Estimated by a model fitted to DFT

perovskite GdGaO₃(100) on rhombohedral ZnTiO₃(101̄4) was studied in ML-estimated r2SCAN+rVV10, where its work of separation equals 2.26 J m⁻².